Crystal & Functional & Remark & Separation work [J m-2] \\
\hline
Sn(100) on WO3(−101) (monoclinic tungsten trioxide structure) & ML-r2SCAN+rVV10 & this method failed a lab check & 0.49 \\